Estimates for ideal, clean interfaces

According to ML-estimated r2SCAN+rVV10, the TaN(10-10) (P-62m)/cubic HoTl(111) interface has an interfacial work of separation of 3.41 J m-2. At the ML-estimated r2SCAN+rVV10 level, the tetragonal Rb2HgO2(001)/perovskite KMgH3(100) interface shows an interfacial work of separation of 0.25 J m-2. At the ML-estimated r2SCAN+rVV10 level, Ca(001) deposited on Si-ended W5Si3(110) (W5Si3 type) (remark: this method has passed no lab check, and failed one on pairs that react) shows an interfacial work of separation of 2.2 J m-2. According to ML-estimated r2SCAN+rVV10, the orthorhombic ZrSi(010)/cubic LuPd(100) interface has an interfacial work of separation of 2.78 J m-2. According to ML-estimated r2SCAN+rVV10, the tetragonal Zr5Te4(100)/cubic GaP(110) interface (remark: this method failed a lab check: work of separation) has an interfacial work of separation of 0.97 J m-2. At the ML-estimated r2SCAN+rVV10 level, P63/mmc Re(10-10) on P6/mmm NbB2(0001) shows an interfacial work of separation of 6.02 J m-2. At the ML-estimated r2SCAN+rVV10 level, the hexagonal MoTe2(0001)/perovskite SrBiO3(011) interface shows an interfacial work of separation of 0.28 J m-2. According to ML-estimated r2SCAN+rVV10, I41/amd MoB(001) on I4/mmm SrGa4(112) has an interfacial work of separation of 2.57 J m-2.